Approximate values: calculated results with some random noise added.

At the approximate DFT (r2SCAN) level, the vacancy formation energy for vacancy-assisted diffusion of substitutional W on Ag sites in Ag (Fm-3m, fcc) (remark: The lowest form has the vacancy as far from the guest as the definition allows, so they may repel, and be kept together only by the definition) is about 1.2 eV.
At the approximate DFT (r2SCAN) level, the vacancy formation energy for vacancy-assisted diffusion of substitutional Ta on Al sites in Al (Fm-3m, fcc) is 0.36 eV.
Density functional theory with approximate DFT (r2SCAN) puts the vacancy formation energy for vacancy-assisted diffusion of substitutional Ta on Rh sites in Rh (Fm-3m, fcc) at 1.42 eV.
Our approximate DFT (r2SCAN) estimate of the vacancy formation energy for vacancy-assisted diffusion of substitutional Ru on W sites in W (Im-3m, bcc) is about 4.16 eV.
Here the vacancy formation energy for vacancy-assisted diffusion of substitutional Ni on W sites in W (Im-3m, bcc) is given by approximate DFT (r2SCAN) as about 3.8 eV.
The vacancy formation energy for vacancy-assisted diffusion of substitutional Zr on Ta sites in Ta (Im-3m, bcc), according to approximate DFT (r2SCAN), is 3.3 eV.
